# Machine-learning estimates for real and hypothetical materials (not first-principles results)

When KLi2YLuCl9 (space group R3) is calculated with ML-r2SCAN+rVV10, the hole mass is 7.3 mₑ.

We ran ML-DFT (r2SCAN) on S2Si3 (space group P-4c2) and found that its hole mass is 0.67 mₑ.

When InTbAs2Se6 (space group P21) is calculated with ML-r2SCAN+rVV10, the hole mass is 0.92 mₑ.

We ran ML-r2SCAN+rVV10 on LaSBr (lanthanum sulfobromide) (space group Pmmn) and found that its hole mass is 1.48 mₑ.